lead monosulfide (PbS) (Cmcm, No. 63), Hᵢ defect
functional: an ML model of the study of a defect (r2SCAN+rVV10, against HSE06's band edges)
remark: further charges may be stable
ΔE_f of the defect at midgap under optimal growth conditions for its formation: 1.20 eV

Zn2ZrO4 (Imma), interstitial Na
functional: an ML model of the study of a defect (r2SCAN, against HSE06's band edges)
remark: further charges may be stable
ΔE_f of the defect at midgap under optimal growth conditions for its formation: 0.86 eV

ordered BaZr₀.₅Hf₀.₅O₃ (Fm3̄m, No. 225), Hf(Zr) defect, in the growth environment that most promotes this defect
functional: ML-r2SCAN with HSE06 band edges
remark: further charges may be stable
formation energy for E_F in the middle of the band gap: -0.25 eV

Rb₂ScPuSe₄ (P2/m, No. 10), Pu(Sc) defect, in the growth environment that most promotes this defect
functional: ML-r2SCAN with HSE06 band edges
remark: further charges may be stable
formation energy for E_F in the middle of the band gap: -0.04 eV

gallium mononitride (GaN) (P6₃mc, No. 186), Ca(Ga) defect, in the growth environment that most promotes this defect
functional: ML-r2SCAN with HSE06 band edges
remark: further charges may be stable
formation energy for E_F in the middle of the band gap: 2.38 eV

chalcopyrite Ga₀.₅Al₀.₅N, Cd(Al) defect, in the growth environment that most promotes this defect
functional: ML-r2SCAN with HSE06 band edges
remark: further charges may be stable
formation energy for E_F in the middle of the band gap: 3.33 eV

Mg₁₅NiS₁₆ (Im3̄m, No. 229), In(Mg) defect, in the growth environment that most promotes this defect
functional: ML-r2SCAN with HSE06 band edges
remark: further charges may be stable
formation energy for E_F in the middle of the band gap: 0.38 eV

SrCN2 (I-42d), interstitial H
functional: an ML model of the study of a defect (r2SCAN, against HSE06's band edges)
remark: further charges may be stable
ΔE_f of the defect at midgap under optimal growth conditions for its formation: 1.80 eV